A machine-learned model estimated all of the following values to approximate the stated functional; they are not calculations or measurements. Some random noise has been added.

Within the ML-predicted HSE06 approximation, the interstitial trapping energy (energy before capture minus energy after, neutral charge states throughout) for the Sc_i defect added to the Be2V complex in silicon takes the value about 3.99 eV.
The ML-predicted HSE06 neutral-interstitial binding energy for interstitial F bound to a vacancy decorated with four As on adjacent substitutional sites in silicon is 0.4 eV.
Going by ML-predicted HSE06, the interstitial detachment energy (cost of moving the added interstitial far from the cluster, all species neutral) for the defect in silicon made by adding one B atom in an interstitial position to a vacancy decorated with four Ge on adjacent substitutional sites should be about 6.2 eV.
Checked the ML-predicted r2SCAN segregation energy per atom (most stable interface position minus a position inside the semiconductor) for the Sc interstitial placed at the YGe (CrB type)-on-Si(110) interface (remark: an idealized interface) and got -1.6 eV.
With ML-predicted HSE06, the capture energy (drop in energy on adding one neutral interstitial to the neutral cluster) for Ge (Fd-3m) containing the Li interstitial attached to the B2V complex is about 1.9 eV.
We consider Ni at an interstitial site at the plane of contact between Ti (hcp) and Ge(001) (remark: an idealized interface), for which the ML-predicted r2SCAN bulk-to-interface segregation energy is about -2.6 eV.
